Estimates, from a fitted model

For each compound: ML-estimated longitudinal sound velocity [km/sec]; ML-estimated melting temperature T_m [K]; ML-estimated volume per atom [Å³]
TbTa3GeB2: 5.4 2481 15.1
CaBe2Sb2: 4.75 1476 22
LaNi2P1.2Ge0.8: 5.2 1642 16.2
Mg3Si3Co2O12: 8.5 1886 9.6
Mn7Pd8.98As0.02: 4.85 1596 15.0
Ba2ZnP2 [#36]: 4.00 1508 29
Er0.01Tb0.99: 2.96 1594 32
Li2HfTl4S5: 2.73 1020 24
Sb3N: 3.72 821 24
Cs7Re2Cl15: 2.39 794 33
BeSiAsP: 7.3 1758 17.6
MgB8W2: 8.1 2486 8.8
Fe3C0.8O0.2: 6.0 1410 10.1
K3GdS3O12: 4.40 1036 14.5
Co0.2Ni0.8: 5.9 1659 10.9
Mg2Si0.7584Sn0.2Ge0.0316Sb0.01: 6.8 1283 22
CuH4SO6: 4.92 637 9.3
MoC [P-6m2]: 8.9 2888 10.2
As0.5FeP0.5: 6.3 1352 12.7
Sr2CdSb2: 3.52 1289 33
K8Zn17CuSb28: 3.43 814 28
niobium monoselenide: 5.5 1978 17.6
Sr2PrCd4P5: 4.53 1474 24
Zr0.448Ti0.672Ir0.98Sb0.9: 4.80 2008 19.3